Output of a DFT surrogate for real and hypothetical materials (not calculations)

## Y2GeO5 (yttrium oxyorthogermanate) in No. 63
ML-r²SCAN, with HSE06's ε∞ results
static permittivity: 12.0

## MgAs2 in No. 98, Ge substitutional on As, optimal growth conditions for forming the defect
ML-r²SCAN with HSE06 band edges results
remark: further charges may be stable
formation energy with Fermi level in mid gap: 1.35 eV

## Ba2Sr8Mg in No. 12
ML-DFT (r2SCAN) results
energy of formation: 0.03 eV/atom

## AuNb on amorphous HfO2
ML-DFT (r2SCAN) results
remark: a learned potential made the glass
unrelaxed work of separation: 1.44 J/m²

## Zn2SnO4 in Cmmm, N on O's site
ML-hybrid DFT (HSE06) results
remark: further charges may be stable
transition level above valence band (+1/0): 0.19 eV

## Ba2Pt5Cu5 in No. 47
ML-DFT (r2SCAN) results
shear modulus: 51 GPa

## 1L antimonene on a Ca2N electrode
ML-r²SCAN+rVV10 with HSE06 band edges results
remark: this method failed a lab check
electron barrier: 0.63 eV

## BaSn0.75Ge0.25O3/KTa0.75Nb0.25O3 on KNbO3(001)
an ML model of a dielectric-dependent hybrid+SOC results
remark: this method failed a lab check
electron barrier from the first layer into the second: 0.84 eV

## Cs3BiO4 in Pnma
ML-r²SCAN+rVV10 results
hole mass: 10.8 m_e

## 81.1ZnO·13.7GeO2·5.3Ga2O3 glass
ML-r²SCAN+rVV10 results
remark: a learned potential made the glass
density: 5.31 g/cm³

## YGd3S6 in No. 11
ML-DFT (r2SCAN) results
hole mass: 0.81 m_e

## amorphous SiO2/HfO2 with a mixed-oxide dipole layer (50% Pb, 50% Ti)
ML-DFT (r2SCAN) results
remark: a learned potential made the glass; this method failed a lab check; the HfO2 is largely crystalline
threshold shift: -0.487 V

## Sc6Co11Ni11Ge8 in No. 156, (01-12) surface plane
ML-RPBE results
adsorption energy of CH3 by RPBE: 0.29 eV

## PaRu in No. 2, (001) surface plane
ML-DFT (r2SCAN) results
surface energy: 1.49 J/m2

## ordered Sb2Te1.5Se1.5 in No. 160
ML-DFT (r2SCAN) results
estimated band gap: 0.34 eV

## CdTaO4·H2O in P21/c
ML-DFT (r2SCAN) results
remark: without LO-TO splitting
top optical phonon: 3775 cm-1

## NaBe6Sc4Si12O36 in No. 175
ML-DFT (r2SCAN) results
estimated band gap: 0.00 eV

## ScGaO3 in No. 185, (0001) surface plane
ML-DFT (r2SCAN) results
ionization energy: 6.80 eV

## AlAs0.4375Sb0.5625/In0.9375Ga0.0625As on InP(001)
ML-HSE06+SOC results
remark: this method failed a lab check
electron barrier from the first layer into the second: -1.08 eV

## Si (001) with an Er5Si3 overlayer, with O segregated at the interface
ML-r²SCAN with HSE06 band edges results
remark: this method failed a lab check; 4f levels left out
electron barrier: 0.19 eV

## NaGaO2 (sodium gallate) in No. 198
ML-hybrid DFT (HSE06) results
energy of formation: -1.88 eV/atom

## NaW2SbO8 in No. 1, Mg substitutional on Na
ML-DD-RSH-CAM results
remark: further charges may be stable
transition level above valence band (+1/0): 3.75 eV

## TlCrAsO6 in No. 5
ML-DFT (r2SCAN) results
electronic permittivity: 6.74

## Ba2TmCu3O7 (TmBCO) in No. 1
ML-DFT (PBEsol) results
phonon-limited resistivity at 300 K: 38.8 μΩ cm